# Estimates from a network trained on simulations for materials that may not exist

## Al0.4375Ga0.5625P0.8125Sb0.1875/AlP0.375As0.625 heterojunction, pseudomorphic on GaP(110)
ML-HSE06 + spin-orbit coupling results
remark: this method failed a lab check
hole barrier from the first layer into the second: 0.50 eV

## CdSe/In0.25Al0.4375Ga0.3125As0.0625Sb0.9375 heterojunction, pseudomorphic on GaSb(001)
ML-HSE06 + spin-orbit coupling results
remark: this method failed a lab check
hole barrier from the first layer into the second: -1.33 eV

## AlSb/Ga0.25Al0.75As heterojunction, pseudomorphic on GaAs(110)
ML-HSE06 + spin-orbit coupling results
remark: this method failed a lab check
hole barrier from the first layer into the second: 1.19 eV

## GaAs0.5P0.5/Si0.1875Ge0.8125 on GaAs(110)
ML-HSE06 + spin-orbit coupling results
remark: this method failed a lab check
hole barrier from the first layer into the second: -0.61 eV

## InAs0.5P0.5/In0.6875Al0.3125As on InP(001)
ML-HSE06 + spin-orbit coupling results
remark: this method failed a lab check
hole barrier from the first layer into the second: -0.02 eV

## GaP0.1875As0.8125/Ga0.125In0.875P heterojunction, pseudomorphic on GaAs(001)
ML-HSE06 + spin-orbit coupling results
remark: this method failed a lab check
hole barrier from the first layer into the second: 0.27 eV

## GaSb/In0.625Al0.125Ga0.25As on In0.25Ga0.75As(001)
ML-HSE06 + spin-orbit coupling results
remark: this method failed a lab check
hole barrier from the first layer into the second: 0.95 eV

## MgSe0.9375S0.0625/Cd0.1875Zn0.8125Se heterojunction, pseudomorphic on AlP(001)
ML-HSE06 + spin-orbit coupling results
remark: this method failed a lab check
hole barrier from the first layer into the second: -0.85 eV

## Ga0.75Al0.25As/In0.75Al0.25As0.25P0.75 heterojunction, pseudomorphic on InP(001)
ML-HSE06 + spin-orbit coupling results
remark: this method failed a lab check
hole barrier from the first layer into the second: 0.45 eV

## Al0.125Ga0.875As0.625Sb0.375/In0.25Al0.75As0.5625Sb0.4375 heterojunction, pseudomorphic on InP(001)
ML-HSE06 + spin-orbit coupling results
remark: this method failed a lab check
hole barrier from the first layer into the second: 0.21 eV

## GaSb0.6875P0.3125/Ge0.96875Si0.03125 heterojunction, pseudomorphic on Ge(110)
ML-HSE06 + spin-orbit coupling results
remark: this method failed a lab check
hole barrier from the first layer into the second: 0.17 eV

## Mg0.8125Zn0.1875S/Ga0.625In0.375As heterojunction, pseudomorphic on Al0.875Ga0.125P(110)
ML-HSE06 + spin-orbit coupling results
remark: this method failed a lab check
hole barrier from the first layer into the second: -2.49 eV

## GaAs/Mg0.3125Zn0.6875Se heterojunction, pseudomorphic on GaAs0.5P0.5(001)
ML-HSE06 + spin-orbit coupling results
remark: this method failed a lab check
hole barrier from the first layer into the second: 1.17 eV

## Hg0.6875Mg0.3125Se0.625Te0.375/Ga0.1875In0.8125As heterojunction, pseudomorphic on ZnS0.0625Te0.9375(001)
ML-HSE06 + spin-orbit coupling results
remark: this method failed a lab check
hole barrier from the first layer into the second: -0.10 eV

## In0.5Al0.5As0.625P0.375/Hg0.125Cd0.3125Mg0.5625Se heterojunction, pseudomorphic on AlSb(110)
ML-HSE06 + spin-orbit coupling results
remark: this method failed a lab check
hole barrier from the first layer into the second: 0.95 eV

## Al0.625Ga0.375As0.375P0.625/Al0.3125In0.6875As heterojunction, pseudomorphic on GaAs(001)
ML-HSE06 + spin-orbit coupling results
remark: this method failed a lab check
hole barrier from the first layer into the second: -0.60 eV